InxAl1−xP (x = 0.5625)/Si1−xGex (x = 0.5) interface on a (001) GaAs substrate
functional: ML-HSE06 + SOC
remark: this method failed a lab check
electron barrier from In0.5625Al0.4375P into Si0.5Ge0.5: -0.35 eV

monoclinic CoGa15Bi8P8 [C2], (11-1) facet
functional: ML-r2SCAN+rVV10
specific surface energy: 0.72 J/m^2

monoclinic RbZn4(BO3)3 [P2/c], at a temperature of 300 K
functional: ML-DFT (r2SCAN)
lattice thermal conductivity without isotope scattering: 1.43 W/m·K

rhombohedral Mn3ScIrO6 [R-3c], at a temperature of 300 K
functional: ML-DFT (r2SCAN)
lattice thermal conductivity without isotope scattering: 3.9 W/m·K

film of Al (001) on BiOCl (001)
functional: ML-r2SCAN+rVV10
remark: this method failed a lab check
work of separation (WoS): 0.29 J/m^2

cubic ZnS (110) deposited on GeSe (100)
functional: ML-r2SCAN+rVV10
remark: this method failed a lab check
work of interfacial separation: 0.29 J/m^2

orthorhombic ordered Ca2Zn0.6Cd0.4BiAs [Cmc21]
functional: ML-hybrid DFT (HSE06)
estimated band-gap energy: 0.69 eV

In2GaVO6 [R3]
functional: ML-DFT (r2SCAN)
static dielectric constant: 15.9

NaMn11Si11O32(CO4) [P1]
functional: ML-hybrid DFT (HSE06)
heat of formation: -2.47 eV atom⁻¹

orthorhombic ZnFeAlO4 [Imma], V_O migration, ion charge: -2, path: the easiest
functional: ML-r2SCAN on a learned potential's paths
activation barrier for hopping: 1.01 eV

orthorhombic Mn3GaO [Pnma], (100) facet
functional: ML-r2SCAN+rVV10
electron work function: 4.15 eV

orthorhombic Ba3Cu2Ni8PtO17 [Pnma]
functional: ML-r2SCAN+U
static dielectric constant: 13.8

Co57Fe32Nb11 metallic glass (at.%)
functional: ML-DFT (r2SCAN)
remark: a learned potential made the glass
ΔE_form: 0.08 eV atom⁻¹

film of Y2Si2O7 (110) on TiS3 (001)
functional: ML-r2SCAN+rVV10 with HSE06 band edges
hole barrier from Y2Si2O7 into TiS3: -1.58 eV

Pm-3m AuZn(110) on Pnma PbBi2S4(001)
functional: ML-r2SCAN+rVV10 with HSE06 band edges
remark: this method failed a lab check
Ec − EF at the interface: -0.26 eV

trigonal Cu2FeAlO4 [P-3m1], O diffusing interstitially, ion charge: -2, path: the easiest
functional: ML-HSE06 on a learned potential's paths
activation barrier for hopping: 0.70 eV

Cr3Ga contact on ZnSe (110)
functional: ML-r2SCAN with HSE06 band edges
remark: this method failed a lab check
Ec − EF at the interface: 0.85 eV

1L-MoTe2 covered by a-LaO0.6N0.6
functional: ML-r2SCAN with hybrid band edges
remark: a learned potential made the glass; this method failed a lab check
conduction-edge offset (barrier for electrons): 1.54 eV

orthorhombic Zn4LiAuO6 [Cmcm], Li antisite on the Zn site (Li_Zn)
functional: ML-r2SCAN with HSE06 band edges
remark: further charges may be stable
(+/0) charge transition level above the VBM: 0.30 eV

amorphous Sn58In28Si11Sr3 oxide
functional: ML-r2SCAN+rVV10
remark: a learned potential made the glass
modulus of elasticity in tension: 112 GPa

trigonal RbBaVF6 [P3m1]
functional: ML-DFT (r2SCAN)
estimated band-gap energy: 1.01 eV

InxGa1−xAs (x = 0.5)/Ge1−xSnx (x = 0.125) interface on a (001) InP substrate
functional: ML-HSE06 + SOC
remark: this method failed a lab check
electron barrier from In0.5Ga0.5As into Ge0.875Sn0.125: 0.03 eV

film of Pb (001) on BeO (11−20)
functional: ML-r2SCAN+rVV10 with HSE06 band edges
Ec − EF at the interface: 4.71 eV

cubic ScSn [Pm-3m]
functional: ML-DFT (r2SCAN)
heat of formation: -0.51 eV atom⁻¹